Rough figures, taken from calculations and perturbed at random.

What does approximate r2SCAN give for the migration barrier ΔE<sub>m</sub> in all three dimensions (upper limit) of migration of the silicon interstitial in polar orthorhombic hafnium dioxide (q = +4)? 3.8 eV.
Note that the approximate PBE0 trap level E<sub>t</sub> − E<sub>v</sub> (+/0) for a phosphorus-for-silicon substitution complexed with an yttrium-for-hafnium substitution in hafnium(IV) silicate (I4<sub>1</sub>/amd) is 0.5 eV.
Entry for Si on Hf's site next to interstitial H in HfSiO4 (I41/amd): approximate HSE06 E<sub>bind</sub> for neutral defects (positive means attraction) = 3.04 eV.
Here the trap level E<sub>t</sub> − E<sub>v</sub> (5+/3+) for C on O's site next to Mg on In's site in bixbyite In2O3 (Ia-3) (remark: C_O–Mg_In(+5) may not be converged; C_O–Mg_In(+3) has rearranged away from the named sites) is given by approximate PBE0 as about 2.5 eV.
The entry for a ZnSe/Zn<sub>0.8125</sub>Mg<sub>0.1875</sub>S<sub>0.125</sub>Se<sub>0.875</sub> heterostructure on a (001) GaAs substrate records the approximate HSE06+SOC CBM of Zn<sub>0.8125</sub>Mg<sub>0.1875</sub>S<sub>0.125</sub>Se<sub>0.875</sub> relative to ZnSe as 0.2 eV.
If you need the CBM of In<sub>0.3125</sub>Ga<sub>0.6875</sub>As relative to In<sub>0.1875</sub>Al<sub>0.8125</sub>As for an InAlAs (In content 18.75%)/InGaAs (In content 31.25%) heterostructure on a (001) InP substrate, approximate HSE06+SOC gives about -0.56 eV.
Approximate r2SCAN change in band lineup (Al<sub>0.25</sub>Ga<sub>0.75</sub>As minus GaAs) for substitutional P on the As site at the Al<sub>0.25</sub>Ga<sub>0.75</sub>As/GaAs(001) interface (0.78×10¹⁴ per cm²): about 0.0 eV.
The value we adopt for the approximate HSE06 maximum saddle-point energy of jumps in which the solute moves of diffusion of the N<sub>Si</sub>-V<sub>Si</sub> complex in diamond-cubic elemental silicon (q = -1, unpaired electrons: 2) is about 2.46 eV.
In the case of Be on In's site next to Zn on In's site in zinc-blende InP (F-43m) (remark: the host may rearrange around Be_In–Zn_In(0)), the trap level E<sub>t</sub> − E<sub>v</sub> (0/2−) from approximate HSE06 is 0.7 eV.
For the E<sub>bind</sub> for (N<sub>O</sub>–H<sub>i</sub>)[+] formed from N<sub>O</sub>[0] + H<sub>i</sub>[+] (positive means attraction) of N on O's site next to interstitial H in rutile SnO2 (P42/mnm), approximate PBE0 yields 0.24 eV.
What does approximate HSE06+SOC give for the change in n-type Schottky barrier height of sample 2 of the a-Ti<sub>0.33</sub>(Si,Ge)0.67/Si<sub>0.5</sub>Ge<sub>0.5</sub> contact stack with Sb-for-Ge substitution in the amorphous layer (site 1, local environment: 1 Ti, 4 Ge)? about -0.24 eV.
In the approximate HSE06 description of Sb replacing As or P at the interface of In<sub>0.5</sub>Al<sub>0.5</sub>As grown on InP(001) (1.43×10¹⁴ per cm²), the relative energy (P site in the 2nd atomic layer of InP vs. main interface site) is about -0.03 eV.
The migration barrier ΔE<sub>m</sub> in all three dimensions (upper limit) for diffusion of the Sc<sub>Be</sub>-V<sub>Be</sub> complex in wurtzite beryllium monoxide (q = -1), according to approximate r2SCAN, is about 2.71 eV.
Using approximate PBE0, we find that the E<sub>bind</sub> for (Ge<sub>La</sub>–V<sub>O</sub>)[3+] formed from Ge<sub>La</sub>[+] + V<sub>O</sub>[2+] (positive means attraction) for a germanium-for-lanthanum substitution complexed with an oxygen-site vacancy in hexagonal lanthanum(III) oxide is 0.88 eV.
If you need the maximum saddle-point energy of jumps in which the solute moves for diffusion of the Ge<sub>Si</sub>-V<sub>Si</sub> complex in orthorhombic nickel monosilicide, approximate r2SCAN gives about 0.93 eV.
Within the approximate r2SCAN approximation, the metastable trap level E<sub>t</sub> − E<sub>v</sub> (0/−) for a silicon-for-hafnium substitution complexed with a hafnium-site vacancy in monoclinic hafnium dioxide (P2<sub>1</sub>/c) (remark: the host may rearrange around Si_Hf–v_Hf(0); Si_Hf–v_Hf can rearrange into a lower defect) takes the value 1.10 eV.
Density functional theory with approximate HSE06 puts the metastable trap depth E<sub>c</sub> − E<sub>t</sub> (+/0) for a carbon-for-gallium substitution complexed with a hydrogen interstitial defect in wurtzite gallium mononitride at about 1.44 eV.
The entry for a phosphorus-for-silicon substitution complexed with a hafnium-site vacancy in zircon-type hafnium(IV) silicate (remark: P_Si–v_Hf can rearrange into a lower defect) records the approximate HSE06 metastable trap depth E<sub>c</sub> − E<sub>t</sub> (−/2−) as about 5.25 eV.
